A neutral Ag vacancy in MgTiAl6Ag12B6 [P6/mmm] (Ag-rich) was studied in ML-DFT (r2SCAN), where its E_f equals 0.47 eV. The point defect V(Ni)⁰ in Ti₆NiBi₂ [No. 189] (Ni-rich chemical potentials) was studied in ML-DFT (r2SCAN), where its E_f equals 1.99 eV. The point defect V(N)⁰ in Zr₄AlN₂ [No. 63] (N-rich chemical potentials) was studied in ML-DFT (r2SCAN), where its E_f equals 4.28 eV. The point defect V(N)⁰ in Li₈Hf₇B₃N₁₅ [No. 38] (N-rich chemical potentials) was studied in ML-DFT (r2SCAN), where its E_f equals 3.13 eV. Within ML-DFT (r2SCAN), the point defect V(O)⁰ in GaBO₃ [No. 87] (O-rich chemical potentials) is found to have an E_f of 5.40 eV. Within ML-DFT (r2SCAN), the point defect V(O)⁰ in SrMg₂Ti₆Cu₃O₁₈ [No. 81] (O-rich chemical potentials) is found to have an E_f of 2.86 eV. Within ML-DFT (r2SCAN), the point defect V(Ge)⁰ in Co₂GaGe [No. 31] (Ge-rich chemical potentials) is found to have an E_f of 1.78 eV. The point defect V(Ir)⁰ in CrIr₄Ga₃ [No. 123] (Ir-rich chemical potentials) was studied in ML-DFT (r2SCAN), where its E_f equals 0.42 eV.